Estimates, from a fitted model

ML-estimated zero-frequency dielectric constant:
FeO₁₂SmW₃ is 15.3
Sr5Ta1.01Nb2.99S15 is 36.4
NdFeO₂ is 20.5
La2NiMoO6 (P21/c) is 20.8
Ca2ZnTeO6 is 14.8
TiNbAlO₆ is 25.6
Pr₂BaPtO₆ is 20.8
Ni3Mo2WO11 (C2/m) is 13.0